Estimated by a model fitted to DFT

When cubic CoSi$_2$(110)/CsCl-type TlCl(100) is calculated with estimated r²SCAN+rVV10 (remark: this method failed a lab check: work of separation), the work of separation (WoS) is 0.57 J m⁻².
When cubic TaIr$_3$(111)/orthorhombic BaPd(010) is calculated with estimated r²SCAN+rVV10, the work of separation (WoS) is 2.11 J m⁻².